Crystal & Space group & Case & Theory & Result \\
\hline
Cu$_2$TaGe & P4/mmm & neutral Ge monovacancy, in the germanium-rich limit & ML-r²SCAN & change in total magnetic moment 0.0 Bohr magnetons \\
AgHg2InS4 & Cm & - & ML-r²SCAN & estimated change in the smallest direct energy gap per unit volumetric strain -1.7 eV \\
Na4BeCl6 & Cc & - & ML-r2SCAN shifted to the HSE06 gap & birefringence (λ = 589 nm) 0.005 \\
C$_4$H$_{12}$BKO$_{12}$Ba & P1 & - & ML-r2SCAN+rVV10 and r2SCAN & hydrostatic charge coefficient d$_h$ (absolute value) 3.5 pC/N \\
Nb$_3$WTe$_8$ & R$\bar{3}$m & - & ML-r2SCAN+rVV10 & net spin moment 0.00 μB/atom \\
CsAg2AuS2 & C2/m & - & ML-r2SCAN and r2SCAN+rVV10 & electronic zero-frequency reflectivity R(0) 0.15 \\
Fr$_3$PaS$_4$ & Cmmm & - & ML-r2SCAN+SOC & k-linear conduction-band spin-splitting coefficient 0.000 eV Å \\
Y$_4$Mg$_4$Cr$_3$Mo$_5$Pd$_2$ & C2/m & - & ML-r²SCAN & absorptive part of the interband relative permittivity at 2 eV 24 \\
CuIn$_3$Sn & C2/m & - & ML-r²SCAN & density of states at the Fermi level with spin-orbit coupling 0.40 per eV per atom \\
ZrPdAs & Pmmn & - & ML-r²SCAN & ε′(633 nm) 7 \\
Li$_2$UNiS$_2$ & C2/m & - & ML-r²SCAN & transport spin polarisation 67 % \\
La$_2$PtAg & P2$_1$/m & - & ML-r²SCAN & reflectivity at the dip 34 % \\